Ti$_{3}$PdS$_{6}$ (P$\bar{3}$1c)
functional: ML-r²SCAN
shear modulus G: 37.1 GPa

CoSn2 on InAlP2(110)
functional: ML-r²SCAN
specific interface energy γ$_{i}$: 0.72 J/m2

Ti4Sb2O11 (C2/c), neutral O vacancy, O-rich
functional: ML-r²SCAN
formation energy: 4.07 eV

BaB$_{2}$Se$_{4}$ (Fddd), selenium on the boron site (Se$_\text{B}$)
functional: ML-r²SCAN+rVV10 with HSE06 band edges
remark: further charges may be stable
(-1/0) CTL above the VBM: 1.27 eV

amorphous S$_{0.81}$Co$_{0.19}$
functional: ML-r²SCAN with HSE06's shift
remark: a learned potential made the glass; this method failed a lab check
estimated E$_{g}$ (Tauc): 1.87 eV

amorphous Se$_{0.6}$Ge$_{0.36}$Sb$_{0.04}$
functional: ML-r²SCAN
remark: a learned potential made the glass
total dielectric constant (electronic + ionic): 11.7

amorphous SiO$_{2}$/HfO$_{2}$ with a mixed-oxide dipole layer (75% Pm, 25% Nb)
functional: ML-r²SCAN
remark: a learned potential made the glass; this method failed a lab check; the HfO2 is largely crystalline
gate threshold voltage shift: -0.404 V

tetragonal TaP (101) deposited on hexagonal MoSe$_{2}$ (0001)
functional: ML-r²SCAN+rVV10
remark: this method failed a lab check
work of separation: 0.67 J/m2

P63/mmc Hf(0001) on Fm-3m PtIn2(110)
functional: ML-r²SCAN+rVV10
remark: this method failed a lab check
work of separation: 3.14 J/m2

SnHfMnO$_{6}$ (Aea2)
functional: ML-HSE
estimated bandgap: 2.85 eV

FeInCsF$_{6}$ (Pna2$_{1}$)
functional: ML-r²SCAN+U and HSE06
static k value: 7.7

Sr4SbI5 (C2/m), (100) surface
functional: ML-r²SCAN
surface energy γ: 0.16 J/m2

La$_{8}$V$_{15}$Zn$_{5}$Ge$_{9}$Pt$_{3}$ (P2$_{1}$/m)
functional: ML-r²SCAN
Drude plasma frequency: 1.27 eV

PbPdNpO6 (P-31c)
functional: ML-r²SCAN
m$_{e}$*: 4.3 m0

InTmGe (Pnma)
functional: ML-r²SCAN
enthalpy of formation: -0.58 eV/atom

(001)-oriented GaAu$_{2}$Pd$_{5}$ surface (I4/mmm)
functional: an ML model of the study of adsorption in HSE06 (starting from r²SCAN's structures)
energy of adsorption of CO from the Heyd–Scuseria–Ernzerhof (HSE06) functional: -1.45 eV